Surrogate-model predictions

| Formula | Method | Remark | W<sub>sep</sub> [J/m^2] |
|---|---|---|---|
| SiO<sub>2</sub>(101) (P4<sub>1</sub>2<sub>1</sub>2) on an AlF<sub>3</sub>(10-11) (R-3c) substrate | ML-estimated r²SCAN+rVV10 | - | 2.34 |
| SrTa<sub>2</sub>O<sub>6</sub>(001) (Pnma) on a GdScO<sub>3</sub>(100) (Pnma) substrate | ML-estimated r²SCAN+rVV10 | - | 1.85 |
| Ti(10-11) (P6<sub>3</sub>/mmc) on a RuAl(110) (Pm-3m) substrate | ML-estimated r²SCAN+rVV10 | - | 4.98 |
| Pa(101) (I4/mmm) on a LuPO<sub>4</sub>(110) (I4<sub>1</sub>/amd) substrate | ML-estimated r²SCAN+rVV10 | this method failed a lab check: work of separation | 1.52 |
| Immm Ti3B4(001) on I41/amd ScPO4(110) | ML-estimated r²SCAN+rVV10 | this method failed a lab check: work of separation | 1.6 |
| TiH<sub>2</sub>(101) (I4/mmm) on an AlN(0001)A (P6<sub>3</sub>mc) substrate | ML-estimated r²SCAN+rVV10 | this method failed a lab check: work of separation | 2.9 |
| P6/mmm YCu5(0001) on Fm-3m AcH2(111) | ML-estimated r²SCAN+rVV10 | - | 1.89 |
| Pm-3m Ni3Si(110) on R-3m AgScO2(11-20) | ML-estimated r²SCAN+rVV10 | this method failed a lab check: work of separation | 1.91 |
| Nb(110) (Im-3m) on an Al<sub>2</sub>O<sub>3</sub>(01-12) (R-3c) substrate | ML-estimated r²SCAN+rVV10 | this method failed a lab check: work of separation | 1.9 |
| Ti<sub>5</sub>Se<sub>4</sub>(100) (I4/m) on a MgV<sub>2</sub>O<sub>6</sub>(001) (C2/m) substrate | ML-estimated r²SCAN+rVV10 | this method failed a lab check: work of separation | 0.94 |
| MgS(100) (Fm-3m) on a BeTe(110) (F-43m) substrate | ML-estimated r²SCAN+rVV10 | - | 0.22 |
| Sn(101) (I4<sub>1</sub>/amd) on a MoGe<sub>2</sub>(001) (Pnma) substrate | ML-estimated r²SCAN+rVV10 | - | 2.34 |
| LiGa(111) (Fd-3m) on a PtGe<sub>2</sub>(110) (Pnnm) substrate | ML-estimated r²SCAN+rVV10 | - | 1.47 |
| AgMg(110) on MgO(110) (rock salt structure) | ML-estimated r²SCAN+rVV10 | this method failed a lab check: a work of adhesion's change between two substrates | 1.67 |
| Tl₂PtCl₆(100)/SrS(100) interface | ML-estimated r²SCAN+rVV10 | - | 0.32 |
| P21/m NbSe3(001) on Pnma Co2Si(001) | ML-estimated r²SCAN+rVV10 | - | 1.9 |
| Cmc21 Si2N2O(100) on P42/mnm ZnF2(101) | ML-estimated r²SCAN+rVV10 | - | 2.68 |
| KNdTe<sub>2</sub>(10-14) (R-3m) on a KI(110) (Fm-3m) substrate | ML-estimated r²SCAN+rVV10 | - | 0.3 |
| VFeSb(110) (F-43m) on a Ba<sub>3</sub>MgNb<sub>2</sub>O<sub>9</sub>(10-12) (P-3m1) substrate | ML-estimated r²SCAN+rVV10 | - | 1.47 |
| Pd<sub>3</sub>Sn(110) (Pm-3m) on a GaAs(110) (F-43m) substrate | ML-estimated r²SCAN+rVV10 | this method failed a lab check: work of separation | 1.91 |
| I4/mmm OsAl2(101) on C2/c ZrMo2O8(11-1) | ML-estimated r²SCAN+rVV10 | - | 1.9 |
| Cu<sub>3</sub>Al(001) (Pmmn) on a MgSiAs<sub>2</sub>(110) (I-42d) substrate | ML-estimated r²SCAN+rVV10 | this method failed a lab check: work of separation | 1.62 |
| V<sub>3</sub>B<sub>4</sub>(001) (Immm) on a Sn(101) (I4<sub>1</sub>/amd) substrate | ML-estimated r²SCAN+rVV10 | - | 3.28 |
| NbRu(101) (P4/mmm) on a Mo<sub>2</sub>N(001) (I4<sub>1</sub>/amd) substrate | ML-estimated r²SCAN+rVV10 | - | 4.43 |